# Predictions of a model fitted to DFT for materials that may not exist

rhombohedral HfRhIr₂Ga₄ (space group R3̄m, rhombohedral) | ML-r2SCAN | ρλ along the worst axis 20.6 ×10⁻¹⁶ Ω m²
orthorhombic La₂Au₂Sb (space group Cmcm, orthorhombic) | ML-r2SCAN | ρλ along the worst axis 79 ×10⁻¹⁶ Ω m²
tetragonal La₂Rh₃CuZn₄ (space group P4̄m2, tetragonal) | ML-r2SCAN | ρλ along the worst axis 27.5 ×10⁻¹⁶ Ω m²
hexagonal Y₃IrSn₅ (space group P6̄2m, hexagonal) | ML-r2SCAN | ρλ along the worst axis 22.7 ×10⁻¹⁶ Ω m²
Ba32Ca8ScRh3 (space group Fddd) | ML-r2SCAN | ρλ along the worst axis 88 ×10⁻¹⁶ Ω m²
tetragonal Zr₂AlZn₃PdPt₂ (space group P4mm, tetragonal) | ML-r2SCAN | ρλ along the worst axis 25.7 ×10⁻¹⁶ Ω m²
monoclinic Zn₇Ga₃ (space group C2/m, monoclinic) | ML-r2SCAN | ρλ along the worst axis 10.3 ×10⁻¹⁶ Ω m²
rhombohedral Ca₂RhIn (space group R3m, rhombohedral) | ML-r2SCAN+rVV10 | ρλ along the worst axis 17.5 ×10⁻¹⁶ Ω m²
tetragonal CaZnPd₂Al (space group I4̄m2, tetragonal) | ML-r2SCAN | ρλ along the worst axis 14.0 ×10⁻¹⁶ Ω m²
monoclinic Zn₈SbP₂ (space group C2/m, monoclinic) | ML-r2SCAN | ρλ along the worst axis 43.5 ×10⁻¹⁶ Ω m²
monoclinic In₂PdSe₄ (space group P2₁/m, monoclinic) | ML-r2SCAN | ρλ along the worst axis 348 ×10⁻¹⁶ Ω m²
orthorhombic HfMnB₂ (space group Amm2, orthorhombic) | ML-r2SCAN | ρλ along the worst axis 38.8 ×10⁻¹⁶ Ω m²